These calculated values have been blurred a little, so none is exact

Compound & Case & Theory & Migration barrier (along [0 0 1]) [eV] \\
\hline
polar orthorhombic HfO2 & 0 state of the Pd interstitial & approximate HSE06 & 0.93 \\